Output of a DFT surrogate for possibly hypothetical materials (not first-principles results):

ML-r2SCAN run on Yb9Al8Ge12O48 (C2) finished: compression modulus = 166 GPa
ML-r2SCAN run on Mg8HgZn3Te12 (P1) finished: clamped-ion permittivity ε∞ computed with the r2SCAN functional = 6.0
ML-HSE06 run on AgCuCdGeS4 (I-4), antisite Cd on the Ag sublattice (Cd_Ag) (remark: further charges may be stable) finished: donor level (0/+1) above Ev = 1.5 eV
ML-r2SCAN run on La2Ti2Sn2C (P-4m2) finished: modulus of rigidity (G) = 45 GPa
ML-r2SCAN run on Rb2TiO3 (P321) finished: modulus of rigidity (G) = 17 GPa
ML-r2SCAN run on SrCa2Ag2Ge2 (R-3m) finished: Drude plasma frequency = 1.2 eV
ML-HSE06 + spin-orbit coupling run on In0.5625Al0.1875Ga0.25P/Al0.25Ga0.75As0.875P0.125 heterostructure on GaAs(001) (remark: this method failed a lab check) finished: conduction band lineup (Al0.25Ga0.75As0.875P0.125 measured from In0.5625Al0.1875Ga0.25P) = 0.0 eV
ML-r2SCAN+rVV10 run on La6BiAs2Si3 (P63) finished: Drude plasma frequency = 1.6 eV
ML-RPBE run on Hg4Ta6Mo6InGeC9 (C2/m), (001) surface finished: CH3 adsorption energy using the revised PBE functional of Hammer, Hansen and Nørskov = 0.9 eV
ML-HSE06 run on Tl6Sn2GePb3F18 (P1), (10-1) surface, from the bulk band edges finished: ionization energy = 6.0 eV
ML-r2SCAN run on Zr3Ta3B4 (Amm2) finished: Drude plasma frequency = 4.1 eV
ML-r2SCAN+rVV10 with HSE06 band edges run on LaH2(111)/CoAsS(010) interface (remark: this method failed a lab check) finished: n-type Schottky barrier height = 0.7 eV
ML-r2SCAN run on Si(001)/ErH2 interface, with Li segregated at the interface finished: interface energy = 0.4 J/m^2
ML-r2SCAN run on Fe2Te2O7 (P-1), temperature: 300 finished: Tr(κL)/3 of the isotopically pure material at 300 K (BTE, r2SCAN functional) = 2.6 W/m-K
ML-HSE06 run on TiAs2O7 (C2/c), vanadium-on-Ti substitution (remark: further charges may be stable) finished: acceptor ionization energy (-1/0) = 2.9 eV
an ML model of a learned potential run on As32Ge8Se60 glass finished: ρ = 4.1 g/cc
ML-r2SCAN run on CaHfO3 (Pm-3m), (100) surface finished: ionization energy = 5.2 eV
ML-r2SCAN+rVV10 run on Al0.6Sr0.26B0.14O0.85N0.347 glass (remark: a learned potential made the glass) finished: per-atom formation energy = -2.6 eV/atom
ML-r2SCAN with HSE06 band edges run on CdTe(001)/ZrIr3 interface (remark: this method failed a lab check) finished: n-type Schottky barrier height = 0.5 eV
ML-r2SCAN+rVV10 run on CsTaTe2 (P63/mmc), (0001) surface finished: surface formation energy = 0.4 J/m^2
ML-r2SCAN+U run on Ac2AlZnO6 (P21/c) finished: ΔEf = -3.0 eV/atom
ML-HSE06 on a learned potential's paths run on Ti3GeO8 (P2), O vacancy hopping, ion charge: -2, path: the easiest finished: migration barrier = 1.3 eV
ML-r2SCAN run on CaAg4Al (Cmmm) finished: Drude plasma frequency = 6.5 eV
ML-HSE06+D3 run on ScIn2Te4 (I4/m) finished: predicted VBM–CBM gap = 0.0 eV